Task: estimate the ML-r2SCAN+rVV10 with HSE06 band edges result for R-3m PtCoO2(0001) on Ia-3 Y2O3(110) (remark: this method failed a lab check).
Answer: Schottky barrier to the conduction band 2.32 eV

Q: What does an ML model of a dielectric-dependent hybrid+SOC give for NaNbO3/K0.5Ag0.5Ta0.25Nb0.75O3 on Ba0.5Sr0.5TiO3(001) (remark: this method failed a lab check)?
A: The conduction-band offset (K₀.₅Ag₀.₅Ta₀.₂₅Nb₀.₇₅O₃ minus NaNbO₃) is -0.15 eV.

Q: What does ML-DFT-r2SCAN give for the Lu₃Si₅/InAlP₂ (001) interface?
A: The interface energy is -0.10 J/m².

Task: estimate the ML-DFT-r2SCAN result for Al₂BCaRu₂ (P3m1, No. 156).
Answer: G 60 GPa

Task: estimate the ML model of a dielectric-dependent hybrid+SOC result for KSbO3/SrSnO3 on Sr0.5Pb0.5SnO3(001) (remark: this method failed a lab check).
Answer: valence-band offset (KSbO₃ minus SrSnO₃) 0.38 eV

Q: What does ML-DFT-PBEsol give for Ni₃Pd₅ (I4/mcm, No. 140)?
A: The E_f is 0.04 eV atom⁻¹.

Task: estimate the ML-r2SCAN+rVV10 result for NiO (100)/ScRh₃ (100) (remark: this method failed a lab check).
Answer: interface separation energy 2.61 J/m²

Task: estimate the ML-r2SCAN+U and HSE06 result for Ni(VO)₂(AsO₄)₂·4H₂O (I4/m, No. 87).
Answer: electronic dielectric constant 3.00

Task: estimate the ML-r2SCAN+rVV10 result for C₁₈H₂₄CdN₁₀O₆ (P-1, No. 2).
Answer: effective mass of electrons 10.6 m₀

Q: What does ML-DFT-r2SCAN give for Ga₂IrPt (001) (P4/mmm, No. 123)?
A: The surface energy per unit area is 1.02 J/m².

Task: estimate the ML-DFT-HSE06 result for Ba₃ClSe₄Tl (110) (I4/mcm, No. 140) (from the bulk band edges).
Answer: ionization potential 5.74 eV

Q: What does ML-DFT-r2SCAN give for AlIn₂Te₃ (0001) (P6₃/mmc, No. 194)?
A: The vacuum work function is 4.52 eV.

Q: What does ML-DFT-r2SCAN give for a neutral vacant magnesium site (Va_Mg) in GeMgNi₂ (Fm-3m, No. 225) (Mg-rich)?
A: The formation energy is 0.46 eV.

Task: estimate the ML-r2SCAN+rVV10 result for La4AlGaAsN5 (Cc).
Answer: E_f -1.42 eV atom⁻¹

Task: estimate the ML-r2SCAN+rVV10 with HSE06 band edges result for a SnS₂ (0001)/InAs (110) stack.
Answer: valence-band offset (SnS₂ minus InAs) -1.83 eV

Q: What does ML-DFT-r2SCAN give for the (010) surface of KCa2Pt (Cmcm)?
A: The r²SCAN adsorption energy of CO is -1.01 eV.